Predictions of a model fitted to DFT for real and hypothetical materials:

At the ML-r²SCAN level, WNi4 on ZnSe(110) shows a specific interface energy γ$_{i}$ of 1.47 J m⁻². At the ML-r²SCAN level, the RuAl/Si(100) metal-semiconductor junction shows a specific interface energy γ$_{i}$ of 0.24 J m⁻². At the ML-r²SCAN level, the Re$_{2}$P/Si(111) metal-semiconductor junction, with S segregated at the interface shows a specific interface energy γ$_{i}$ of 0.88 J m⁻². At the ML-r²SCAN level, the YSb/InGaAs$_{2}$(001) metal-semiconductor junction shows a specific interface energy γ$_{i}$ of 0.02 J m⁻². At the ML-r²SCAN level, the BeCu/6H-SiC(0001) metal-semiconductor junction shows a specific interface energy γ$_{i}$ of 2.00 J m⁻². According to ML-r²SCAN, NbSi2 on ZnS(110) has a specific interface energy γ$_{i}$ of 1.44 J m⁻². According to ML-r²SCAN, Er2Pt on Ge(001) has a specific interface energy γ$_{i}$ of -0.61 J m⁻². At the ML-r²SCAN level, YB12 on β-Ga2O3(-201) shows a specific interface energy γ$_{i}$ of -1.23 J m⁻².